This document contains no calculations or measurements, only machine-learned estimates of what each named method would give. Some random noise has been added.

Evaluating the binding energy (separated minus paired, all defects neutral) for the 1NN complex of substitutional S on the As site with Te on the As sublattice in zinc-blende AlAs with ML-estimated HSE06 gives 1.0 eV.
With ML-estimated HSE06, the binding energy (energy released when two neutral defects form a neutral pair) for C substituting for Te with an extra Mo atom on the monolayer as its nearest neighbour in monolayer MoTe2 is 0.2 eV.
Note on the nearest-neighbour configuration of Br at a site normally held by N and the Ni_i defect in GaN: binding energy (energy released when two neutral defects form a neutral pair) with ML-estimated HSE06 is 0.46 eV.
Result for one vanadium atom in an interstitial position directly beside the S interstitial in litharge-type SnO, ML-estimated HSE06 level, neutral-pair binding energy (positive when the pair is more stable than its separate neutral parts): -0.5 eV.
System: the first-neighbour pair formed by one Ta atom in an interstitial position and the P_Te substitutional defect in zinc-blende ZnTe; functional: ML-estimated HSE06; binding energy (energy released when two neutral defects form a neutral pair): 2.69 eV.
In this work, the complex binding energy (sum of the two neutral formation energies minus that of the neutral pair) for a pair of adjacent defects in tetragonal SrTiO3 comprising the Ti monovacancy and substitutional Br on the O site at the ML-estimated HSE06 level is 5.12 eV.
The entry for the V_S defect in the first coordination shell of a single Ba atom replacing W in monolayer WS2 records the ML-estimated HSE06 pair binding energy (energy of the isolated neutral defects minus that of the neutral pair) as 3.0 eV.
In the ML-estimated HSE06 description of Si occupying one Mo site paired with a vacancy left by a missing Te atom at nearest-neighbour distance in monolayer MoTe2, the pair binding energy (energy of the isolated neutral defects minus that of the neutral pair) is 1.42 eV.
When a complex of a single Cr atom replacing Zr and one Ag atom in place of a host Zr atom at nearest-neighbour separation in monoclinic ZrO2 (remark: all defects neutral) is treated with ML-estimated HSE06, the pairwise binding energy is about 1.21 eV.
Going by ML-estimated HSE06, the binding energy (neutral pair relative to its separate neutral parts, positive if bound) for Nb on the Mo sublattice immediately neighbouring Si substituting for Se in monolayer MoSe2 should be 0.39 eV.
